Actually the ML-estimated band gap of Hg2AuBr7 is 2.34 eV.

Using TmNd₂Ge₂? Its ML-estimated Debye temperature Θ_D is 247 K.